Estimates, from a fitted model

Columns: ML-estimated total thermal conductivity [W/(cm K)]; ML-estimated ΔH_f [eV/atom]; ML-estimated characteristic Debye temperature [kelvins]; ML-estimated maximum zone-centre phonon frequency [cm⁻¹]
Lu3Nb5Ge3S13 | 0.0404 -1.4 320 393
BRb3Sb2 | 0.0106 -0.35 130 828
tetragonal Ag5CsS3 (P4_2/mnm) | 0.00231 -0.39 170 292
AlGeTe3 | 0.0105 -0.34 190 387
TlAsPt2Se6 | 0.0136 -0.31 170 267
KP0.85Sb0.15N2 | 0.0371 -0.72 490 1198
LaTlS3 | 0.0096 -1.4 210 364
DySbPd | 0.0237 -1.2 270 171
InAgCs2I6 | 0.00350 -1.1 110 158
orthorhombic Pb0.5Sn0.5Se (Pnma) | 0.0063 -0.46 170 144
V6Mg7Eu2Ge2O28 | 0.0262 -2.8 510 954
Bi0.15RhFe0.85TeO6 | 0.069 -1.3 480 758
Ba0.56Sr0.44F2 | 0.0347 -4.2 310 310
Cu0.88Ag0.1In0.6Bi0.4Te2 | 0.0095 -0.27 170 180
Ag5F17Ti3 | 0.0081 -2.6 200 658
Na8Ti2Fe6O17 | 0.0288 -2.1 500 685
S3Mo | 0.079 -0.64 280 551
In3AsSe3 | 0.0150 -0.57 190 241
tetragonal TaNaSeO (P4/nmm) | 0.0445 -1.8 320 565
Zr2PdI4 | 0.0091 -1.0 150 243
Zr0.5Ti0.5CoSb (F-43m) | 0.117 -0.71 400 271
K3AlSb2 | 0.0112 -0.54 170 344
Li0.69Ag0.31InSe2 | 0.0151 -0.8 200 338
PdZrGe | 0.056 -0.9 380 258
Zr0.81Mo0.19O2 | 0.0378 -3.4 540 768
GaCe2Rb3Te6 | 0.0069 -1.4 140 196
Al2CaRbF9 | 0.0214 -3.9 450 685
Cd2.9Ga0.1As2 | 0.0147 -0.12 190 225
Rb3I2Cl | 0.0151 -1.9 120 110
trigonal GaBaPO5 (P3_121) | 0.0230 -2.9 390 1128
LuSeO3F | 0.0230 -2.6 270 840
RbNa2I3 | 0.0093 -1.6 140 137